crystal  symmetry  system  method  result
Ce3BiO4  P4/mmm  (102) face  ML-r²SCAN  E_vac − E_F 2.80 eV
Ti3Tc  Immm  -  ML-r²SCAN  formation energy per atom -0.31 eV/atom